Machine-learning estimates, not calculations

crystal & system & theory & migration barrier [eV] \\
\hline
bixbyite Sc$_{2}$O$_{3}$ & Hf$_{i}$ migration, net charge 0 & ML-predicted HSE06 & 2.02 \\